Calculated results with some random noise added

| Compound | Space group | Case | Method | Remark | Result |
|---|---|---|---|---|---|
| diamond cubic silicon | Fd$\bar{3}$m | V$_{Si}$-Sb$_{Si}$ pair | approximate DFT-HSE06 | - | transition level above valence band (+1/0) 0.44 eV |
| zinc blende gallium(III) arsenide | F$\bar{4}$3m | C$_{As}$-C$_{As}$ pair | approximate DFT-HSE06 | - | binding energy (positive if they attract) (Fermi level at the conduction band's bottom) -0.34 eV |
| HfZrO4 | Pc | C on O's site next to a vacancy of O, an ordered alloy | approximate DFT-HSE06 | - | binding energy (positive if they attract) (C_O(-2) + v_O(0) → C_O–v_O(-2)) 0.45 eV |
| α-Al2O3 | R-3c | La on Al's site next to interstitial O | approximate DFT-HSE06 | - | transition level above valence band (+1/0) 1.24 eV |
| zincite (zinc(II) oxide) | - | H$_{i}$-N$_{O}$ pair | approximate DFT-HSE06 | - | binding energy (positive if they attract) (N_O(0) + H_i(+1) → N_O–H_i(+1)) 0.28 eV |
| sinoite (disilicon dinitride oxide) | - | Al$_{Si}$-Al$_{Si}$ pair | approximate DFT-HSE06 | - | binding energy (positive if they attract) (between neutral defects) 0.26 eV |
| hexagonal lanthana | P$\bar{3}$m1 | V$_{O}$-F$_{O}$ pair | approximate DFT-HSE06 | - | transition level above valence band (-1/-2) 4.81 eV |
| 2H-WSe2 | P63/mmc | Nb on W's site next to a vacancy of W | approximate DFT-HSE06 | - | binding energy (positive if they attract) (Nb_W(-1) + v_W(-1) → Nb_W–v_W(-2)) -0.5 eV |
| o-hafnia | Pca2$_1$ | O$_{i}$-O$_{i}$ pair | approximate DFT-HSE06 | - | binding energy (positive if they attract) (between neutral defects) -0.35 eV |
| beta-silicon nitride | - | H$_{i}$-H$_{i}$ pair | approximate DFT-HSE06 | - | binding energy (positive if they attract) (H_i(-1) + H_i(+1) → H_i–H_i(0)) 2.63 eV |
| monoclinic zirconium dioxide | - | Y$_{Zr}$-Si$_{Zr}$ pair | approximate DFT-HSE06 | some electrons of Si_Zr–Y_Zr(-3) may be the host's own | transition level below conduction band (-1/-3) 0.35 eV |
| CuAu-type In$_{0.5}$Ga$_{0.5}$As | - | V$_{As}$-Be$_{Ga}$ pair, alloy with ordered site occupancy | approximate DFT-HSE06 | - | transition level above valence band (+2/0) -0.02 eV |
| alpha-quartz SiO2 | P3221 | Ga on Si's site next to P on Si's site | approximate DFT-HSE06 | - | binding energy (positive if they attract) (Ga_Si(-1) + P_Si(+1) → Ga_Si–P_Si(0)) 1.37 eV |
| InGaZnO4 | P2/m | Li on Zn's site next to Zn on Ga's site, an ordered alloy | approximate DFT-HSE06 | - | transition level above valence band (0/-1) 0.15 eV |
| zinc blende cadmium telluride | F$\bar{4}$3m | diffusion of interstitial Sb, 3+ charge state | approximate DFT-r2SCAN | - | migration barrier (in all three dimensions) 0.44 eV |
| c-boron nitride | - | O$_{N}$-C$_{B}$ pair | approximate DFT-HSE06 | - | transition level above valence band (0/-1) 5.37 eV |